Estimates for ideal, clean interfaces

Fm-3m YPo(100) on I41md NbP(101)
functional: ML-estimated r²SCAN+rVV10
interface separation energy: 2.46 J/m^2